According to ML-r²SCAN with HSE06 band edges, Li on Mg's site in MgZn2O3 (Imm2) (in the growth that favours it most) (remark: further charges may be stable) has a defect formation energy with E$_F$ halfway between the VBM and CBM of 0.7 eV.
According to ML-r²SCAN+U, LiBaCrF$_6$ (P2$_1$/c) has an effective mass (holes) of 39 m_0.